CsPo [R3m] | ML-r2SCAN+rVV10 and r2SCAN | size of hydrostatic d 3.39 pC/N
Y6RhSn2 [No. 189] | ML-r2SCAN meta-GGA | interband ε2 (0.75 eV) 36.0
La11Cu4Si6 [No. 14] | ML-r2SCAN meta-GGA | states at Fermi level 0.594 per eV per atom
CaFeAu3 [No. 221] | ML-r2SCAN meta-GGA | lowest plasmon 10.6 eV